Output of a DFT surrogate

Within ML-r2SCAN+U, CaNi₂O₄ (calcium nickel oxide) [P2₁/m, no. 11] is found to have a mean electron mass of 1.76 electron masses.
Within ML-r2SCAN meta-GGA, Si₂CuAsS₅ [Cmc2₁, no. 36] is found to have a mean electron mass of 0.68 electron masses.
Within ML-r2SCAN meta-GGA, VSe (vanadium selenide) [P6₃/mmc, no. 194] is found to have a mean electron mass of 1.73 electron masses.
Within ML-r2SCAN+rVV10, C₁₆H₃₈Au₂N₄O₂ [P-1, no. 2] is found to have a mean electron mass of 1.77 electron masses.
K₄Ce₃BiSe₈ (potassium cerium bismuth selenide) [R-3m, no. 166] was studied in ML-r2SCAN+rVV10, where its mean electron mass equals 10.1 electron masses.
Within ML-r2SCAN+rVV10, N₈H₅KO₄ [Pca2₁, no. 29] is found to have a mean electron mass of 12.8 electron masses.
RbSc(CO3)2 [C2/c] was studied in ML-r2SCAN meta-GGA, where its mean electron mass equals 1.56 electron masses.
Within ML-r2SCAN meta-GGA, Bi3(S2O5)(SO3)3F [P21] is found to have a mean electron mass of 3.0 electron masses.
Within ML-r2SCAN meta-GGA, Rb3RuH7 [Fmm2] is found to have a mean electron mass of 0.84 electron masses.
C₁₃H₁₃ClO₅ [C2, no. 5] was studied in ML-r2SCAN+rVV10, where its mean electron mass equals 7.8 electron masses.
Within ML-r2SCAN meta-GGA, Sr2VO4F [Pc] is found to have a mean electron mass of 8.6 electron masses.
Within ML-r2SCAN+rVV10, TlPuSe4 [P4/nbm] is found to have a mean electron mass of 3.0 electron masses.
CaZnSn₂As₄ (calcium zinc tin arsenide) [I-4, no. 82] was studied in ML-r2SCAN+rVV10, where its mean electron mass equals 0.089 electron masses.
Within ML-r2SCAN meta-GGA, Cs₂NaGa₃F₁₂ (cesium sodium gallium fluoride) [R-3m, no. 166] is found to have a mean electron mass of 0.54 electron masses.
Within ML-r2SCAN+rVV10, C₇H₇Ag₂BrO₈S [P-1, no. 2] is found to have a mean electron mass of 6.1 electron masses.
Zn₇Al₇MnSc₇S₂₉ [P-4m2, no. 115] was studied in ML-r2SCAN meta-GGA, where its mean electron mass equals 1.84 electron masses.
Tl₃Cr₃TiO₈ (thallium chromium titanium oxide) [R-3m, no. 166] was studied in ML-r2SCAN+U, where its mean electron mass equals 0.66 electron masses.
Within ML-r2SCAN+rVV10, SrIBr [Pnma] is found to have a mean electron mass of 0.60 electron masses.
C₃₈H₁₈O₁₂Mo₂ [P-1, no. 2] was studied in ML-r2SCAN+rVV10, where its mean electron mass equals 5.7 electron masses.
InSbF6 [P1] was studied in ML-r2SCAN meta-GGA, where its mean electron mass equals 1.08 electron masses.
Within ML-r2SCAN+rVV10, SrPdCl₆ (strontium palladium chloride) [C2/c, no. 15] is found to have a mean electron mass of 2.12 electron masses.
C₁₀H₈CuSr₂O₂S₂ [P2₁/c, no. 14] was studied in ML-r2SCAN+rVV10, where its mean electron mass equals 14.2 electron masses.
Within ML-r2SCAN+rVV10, Rb₂KAg₃P₂ (rubidium potassium silver phosphide) [R-3m, no. 166] is found to have a mean electron mass of 0.33 electron masses.
MgCsPS₄ [P-1, no. 2] was studied in ML-r2SCAN meta-GGA, where its mean electron mass equals 1.37 electron masses.
Within ML-r2SCAN+U+rVV10, Cu3Si2O5(OH)4 [P31m] is found to have a mean electron mass of 12.3 electron masses.
C₅H₄FeN₂O₅ [P2₁, no. 4] was studied in ML-r2SCAN+rVV10, where its mean electron mass equals 6.9 electron masses.
Within ML-r2SCAN+rVV10, Y2H2ICl3 [P2/m] is found to have a mean electron mass of 2.03 electron masses.
TlMgSbS3 [P21/m] was studied in ML-r2SCAN+rVV10, where its mean electron mass equals 0.41 electron masses.
C16H40N6Mg4O5 [I-4] was studied in ML-r2SCAN+rVV10, where its mean electron mass equals 1.73 electron masses.
Within ML-r2SCAN+rVV10, Cs₂CaCeS₄ (cesium calcium cerium sulfide) [Pbcn, no. 60] is found to have a mean electron mass of 32 electron masses.
Within ML-r2SCAN, without spin-orbit coupling, over all directions, SiGeW₄O₁₂ [P-3m1, no. 164] is found to have a mean electron mass of 2.39 electron masses.
C₁₀H₁₈Ge₂Pb [C2/c, no. 15] was studied in ML-r2SCAN+rVV10, where its mean electron mass equals 1.22 electron masses.